Compound & Space group & Case & Functional & Remark & Result \\
\hline
(0 1 0) CoGd$_2$Ge$_2$ surface & C2/m & - & ML-r²SCAN & - & specific surface energy 1.4 J m⁻² \\
PbCo$_4$ & Cmcm & - & ML-r²SCAN & - & ħω_p 4.7 eV \\
ScInO3 & R-3c & interstitial O, in the growth that favours it most & ML-r2SCAN with HSE06 band edges & further charges may be stable & midgap formation energy 2.7 eV \\
Co3Te3S & P4/nmm & - & ML-optB86b-vdW & - & ΔH$_f$ -0.2 eV per atom \\
a-Ta$_2$O$_5$-TiO$_2$-BaO (23.5 mol% TiO$_2$ and 8.4 mol% BaO, balance Ta$_2$O$_5$) & - & - & ML-r2SCAN+rVV10 & a learned potential made the glass & density ρ 7.1 g/cm^3 \\
amorphous SiO2/HfO2 with an oxide layer of 75% Ga and 25% Ba & - & - & ML-r²SCAN & a learned potential made the glass; this method failed a lab check; the HfO2 is largely crystalline & V$_t$ shift -0.41 V \\
Re2O4Cl5 & P1 & - & ML-r2SCAN+rVV10 & - & hole effective mass 28 mₑ \\
RuTa$_2$Pa$_6$Ca$_3$O$_{18}$ & R$\bar{3}$ & - & ML-r²SCAN & - & ΔH$_f$ -3.4 eV per atom \\
(1 0 0) Al$_5$GaY$_2$ surface & Cmcm & - & ML-r²SCAN & - & specific surface energy 1.2 J m⁻² \\
WSbI & P6$_3$mc & - & ML-r2SCAN+rVV10 & - & CBM effective mass 0.6 mₑ \\
VPtB2 & I41/amd & - & ML-r²SCAN & - & shear modulus 127 GPa \\
Cu$_2$Sb/F-terminated diamond(110) Schottky junction & - & - & ML-r2SCAN with HSE06 band edges & this method failed a lab check & Schottky barrier to the conduction band 0.9 eV \\
CsNiCl3-type caesium cadmium bromide & - & silver dopant on a cadmium site & ML-HSE & further charges may be stable & (0/-) level relative to the valence band maximum 1.0 eV \\
Lu3Y13O24 & C2 & (110) surface, from the bulk band edges & ML-r²SCAN & - & ionization potential (IP) 5.2 eV \\
a-Y$_2$O$_3$-Ta$_2$O$_5$-ZrO$_2$ (molar ratio 50.4:20.5:29.1) & - & - & ML-r²SCAN & a learned potential made the glass & low-frequency dielectric constant 20 \\
monoclinic Bi$_2$Se$_3$O$_{10}$(110)/monoclinic La$_2$SiO$_5$(100) junction & - & - & ML-r2SCAN+rVV10 with HSE06 band edges & - & band offset VBM(Bi$_2$Se$_3$O$_{10}$) − VBM(La$_2$SiO$_5$) -0.6 eV \\
TaGaBa$_2$O$_6$ & Fm$\bar{3}$m & interstitial copper & an ML model of the study of a defect (r2SCAN, against HSE06's band edges) & further charges may be stable & formation energy of the defect with the Fermi level at mid-gap, under growth conditions that favour it 4.5 eV \\
BaLa2O4 & Pnma & (021) surface & ML-r²SCAN & - & ionization potential (IP) 4.2 eV \\
rhombohedral Ni$_3$C(10$\bar{1}$4) on cubic Si(100) & - & - & ML-r2SCAN+rVV10 & this method failed a lab check & work of interfacial separation 4.1 J m⁻² \\
1L-SnSe$_2$ in contact with As(0001) & - & - & ML-r2SCAN+rVV10 with HSE06 band edges & this method failed a lab check & Schottky barrier to the conduction band 0.1 eV \\
1L-Sb$_2$Te$_3$ in contact with Td-MoTe$_2$ & - & - & ML-r2SCAN+rVV10 & - & ideal work of separation (unrelaxed) 0.3 J m⁻² \\
Rh$_6$CuNb & P4/mmm & - & ML-r²SCAN & - & ħω_p 5.3 eV \\
HfSc$_2$Ge$_7$Te$_{12}$ & C2/m & - & ML-r2SCAN+rVV10 & - & ε$_s$ 99 \\
W$_2$AcYN$_6$ & C2/c & - & ML-HSE06, on the structure from r2SCAN & - & ε$_∞$ 5.9 \\
Nb$_3$Ir/In$_2$AsP(110) Schottky junction & - & - & ML-r²SCAN & - & interfacial energy σ 0.7 J m⁻² \\
polar orthorhombic ZrO$_2$(100)/orthorhombic SrCaSi(100) junction & - & - & ML-r2SCAN+rVV10 with HSE06 band edges & - & band offset VBM(ZrO$_2$) − VBM(SrCaSi) -4.6 eV \\
BL TaNbSe$_4$ & - & - & ML-r2SCAN+rVV10 & this method failed a lab check & interlayer separation energy 0.37 J m⁻² \\
In$_2$ScYS$_6$ & Pm & - & ML-r²SCAN & - & electronic contribution to the dielectric constant from r2SCAN 6.3 \\
Al7HfSn8Te16 & P1 & - & ML-r2SCANh & - & estimated bandgap 0.8 eV \\
Ga(010) on BaWO4(001) (scheelite structure) & - & - & ML-r2SCAN+rVV10 with HSE06 band edges & - & Schottky barrier to the conduction band 1.9 eV \\
Fe$_5$Sb$_3$ & I4/mcm & neutral iron-site vacancy, Fe-rich conditions & ML-r²SCAN & - & defect formation enthalpy ΔH$_f$ -0.1 eV \\
strontium lanthanum gallate & P2$_1$2$_1$2$_1$ & lanthanum-site vacancy, at the chemical potential limit most favorable to the defect & ML-r2SCAN with HSE06 band edges & further charges may be stable & midgap formation energy 1.2 eV \\